ML estimates for known or invented materials (not calculations).

When BaLaMn₄ (P4/mmm, no. 123) is calculated with ML-r2SCAN meta-GGA, the spin polarisation at the Fermi level is -4 %.
When N₂Zn (Pna2₁, no. 33) is calculated with ML-r2SCAN meta-GGA, the (e_31,f²/ε)_max is 1.55 GPa.